These notes report only estimates from a machine-learned model of what the named methods would give, not calculations or measurements. Some random noise has been added.

Based on ML-r2SCAN, the segregation energy (energy change on moving the dopant from inside the semiconductor to its most stable interface site) for the Nb interstitial located at the Si(111)/YB2 boundary (remark: an idealized interface) is estimated at about -1.1 eV.
With the ML-r2SCAN functional, the work of adhesion (energy per area to part the interface into relaxed surfaces, leaving the impurity where the energy is lower) for a layer of Cd(0001) on a substrate of B-ended aluminium diboride-type ScB2(11-21) with F at an areal density of 10.7 nm^-2 sandwiched between them (remark: not checked against measurements) works out to 0.2 J/m2.
For an interstitial Pt atom at the interface of Si(001) with an overlayer of PtSn2 (relaxed from COD 1539835) (remark: an idealized interface), we find the ML-r2SCAN minimum segregation energy (interface minus semiconductor interior, at the most favourable site) to be -1.8 eV.
With exchange and correlation described by ML-r2SCAN, the interface segregation energy (lowest-energy interface site minus semiconductor bulk site) for the Pd interstitial placed at the YSb-on-Ge(001) interface (remark: an idealized interface) is -1.52 eV.
The predicted interface segregation energy (lowest-energy interface site minus semiconductor bulk site) for Ti at an interstitial site at the interface that Ge(110) forms with Hf3Ge2 (U3Si2 type) (remark: an idealized interface), using ML-r2SCAN, is -3.18 eV.
For the interface segregation energy (lowest-energy interface site minus semiconductor bulk site) of the Fe interstitial at the buried interface of LaGe-covered Ge(001) (remark: an idealized interface), ML-r2SCAN yields about -2.28 eV.
The ML-HSE06 functional places the neutral-interstitial binding energy for the Sn4V complex in Si (Fd-3m) with an interstitial B atom attached at about 4.54 eV.
